Approximate values from a learned model:

- Nb3TlCdClF9 (P-1): ML-r2SCAN+rVV10 v_t 1.64 km/s